At the ML-r2SCAN+rVV10 level, NiLiGe4 (P2/m) shows a reflectance (633 nm) of 59 %. At the ML-DFT (r2SCAN) level, Ti$_3$Ir$_2$Co$_3$ (P-62m, hexagonal) shows a reflectance (633 nm) of 58 %. According to ML-DFT (r2SCAN), Mn$_4$RhRu (Cmmm, orthorhombic) has a reflectance (633 nm) of 60 %. According to ML-DFT (r2SCAN), PdRhIrGe2 (I-4m2) has a reflectance (633 nm) of 53 %. At the ML-DFT (r2SCAN) level, Ca$_3$Mo$_3$VN$_8$ (P-1, triclinic) shows a reflectance (633 nm) of 34 %. According to ML-DFT (r2SCAN), FePdZn$_2$ (P4/mmm, tetragonal) has a reflectance (633 nm) of 60 %. At the ML-DFT (r2SCAN) level, Mg4Mo2Al3 (C2/m) shows a reflectance (633 nm) of 49 %. At the ML-DFT (r2SCAN) level, La$_3$Cu$_3$AsP$_2$O$_3$ (Cmcm, orthorhombic) shows a reflectance (633 nm) of 29 %.